Estimates, from a fitted model

For each compound: ML-estimated band gap [electron-volts]; ML-estimated melting temperature T_m [K]
Pd2DyCu3Te4 = 0.31, 1235
Ti<sub>2</sub>SnTe<sub>4</sub>Sb<sub>2</sub>S<sub>4</sub> = 0.54, 1025
Rb<sub>1.96</sub>Cs<sub>0.04</sub>ZnS<sub>2</sub> = 3.93, 1128
La<sub>2</sub>VCo<sub>0.05</sub>Ni<sub>0.95</sub>O<sub>6</sub> = 0.51, 2025
Tl<sub>4</sub>Cd<sub>0.85</sub>Zn<sub>0.15</sub>I<sub>6</sub> = 2.81, 639
NaPrSe<sub>2</sub> = 2.76, 1627
Sr3Lu3(Mg3O7)2 = 5.66, 2176
TlLaTe<sub>2</sub> = 1.26, 1409